Estimates for ideal, clean interfaces

Formula & Method & Remark & Result \\
\hline
orthorhombic V₃B₄(112)/TiSi₂(001) [Fddd] & surrogate r2SCAN+rVV10 & - & work of separation (WoS) 3.89 J/m² \\
α-Ge₃N₄(101̄0)/rhombohedral CuAlO₂(011̄2) & surrogate r2SCAN+rVV10 & - & work of separation (WoS) 1.39 J/m² \\
Ti(0001)/WSi₂(001) (molybdenum disilicide type) stack & surrogate r2SCAN+rVV10 & this method has passed no lab check, and failed one on pairs that react & interfacial cleavage energy 4.65 J/m² \\
tetragonal ZrSiS(001)/cubic RbCaF₃(100) & surrogate r2SCAN+rVV10 & this method failed a lab check: work of separation & work of separation (WoS) 0.35 J/m² \\